ML-r2SCAN+U gives Mn₃SiO₄F₂ (space group Pnma) a compression modulus of 114 GPa. ML-r2SCAN+rVV10 with HSE06 band edges predicts that the LiC (112) [Immm]/Ba₂ZnN₂ (001) [I4/mmm] heterojunction has a VBO (LiC relative to Ba₂ZnN₂) of -3.56 eV. ML-HSEsol predicts that Ga₂ScAs₃ (gallium scandium arsenide) (space group C2) (remark: without LO-TO splitting) has a maximum zone-center phonon frequency (no LO-TO splitting) of 298 cm⁻¹. ML-r2SCAN+rVV10 with HSE06 band edges predicts that F-43m GaP(110) on Pm-3m CsPbCl3(110) has a VBO (GaP relative to CsPbCl₃) of 0.23 eV. ML-r2SCAN with HSE06 band edges predicts that copper disulfide in contact with aluminum nitride (101̄0) (remark: this method failed a lab check) has a Schottky barrier height for electrons of 2.97 eV. ML-DFT-r2SCAN gives a (0 0 1)-oriented surface of CdZrN₂ (cadmium zirconium nitride) (space group P4/nmm) an E_vac − E_VBM of 4.08 eV. ML-DFT-HSE06 predicts that C12H8CaN4 (space group C2/c) has an estimated electronic band gap of 4.16 eV. ML-r2SCAN with HSE06's shift gives amorphous Ge31Se53La16 (remark: a learned potential made the glass; this method failed a lab check) an estimated band gap energy by the Tauc method of 1.60 eV. ML-DFT-r2SCAN predicts that Tl3Cr on amorphous Al2O3 (remark: a learned potential made the glass) has a work of separation W_sep without relaxation of 0.38 J/m^2. ML-r2SCAN+rVV10 predicts that the Ta-ended ditantalum boride (001)–bismuth (0001) interface (remark: this method failed a lab check) has a work of separation of 1.95 J/m^2. an ML model of the study of adsorption in HSE06 (starting from r2SCAN's structures) gives a (2 0 1̄)-oriented surface of SnTi₉O₂₀ (tin titanium oxide) (space group P2₁/c) a NH₃ adsorption energy (HSE06) of -1.22 eV. ML-r2SCAN with HSE06's shift gives a-As₃₀Sn₁₁S₅₉ (remark: a learned potential made the glass; this method failed a lab check) an estimated band gap energy by the Tauc method of 1.75 eV.